Estimates from a network trained on simulations (not simulated directly).

ML-r2SCAN+rVV10 predicts that P42/n Zr3Si(110) on I4/mmm HfH2(101) (remark: this method failed a lab check) has a work of separation per unit area of 2.96 J m-2.
ML-r2SCAN with HSE06's shift predicts that amorphous Co55Ti45 oxynitride with 46% N (remark: a learned potential made the glass; this method failed a lab check) has an estimated Tauc gap of 2.93 eV.
ML-HSE06 + SOC gives the Cd0.6875Zn0.3125Se–In0.4375Al0.5625As0.5P0.5 heterointerface, (001) orientation, at the in-plane lattice constant of InP (remark: this method failed a lab check) a CBM of In0.4375Al0.5625As0.5P0.5 relative to Zn0.3125Cd0.6875Se of 0.69 eV.
ML-r2SCAN+rVV10 gives Au(111) on Ti2N(110) (anti-rutile structure) (remark: this method failed a lab check) an interface separation energy of 3.36 J m-2.
ML-r2SCAN and HSE06 predicts that SrCu(SO3)2 (C2/c, No. 15) has a high-frequency dielectric constant of 2.91.
ML-r²SCAN predicts that the (100) surface of Mo5Ge2B (I4/mcm) has an E_vac − EF of 4.27 eV.
ML-r²SCAN gives Zn8Sn2CO9 (R-3m, No. 166) a B0 of 114 GPa.
ML-r2SCAN+U+rVV10 predicts that V2TeO7 (P6_3/mmc, No. 194) has an estimated VBM–CBM gap of 1.34 eV.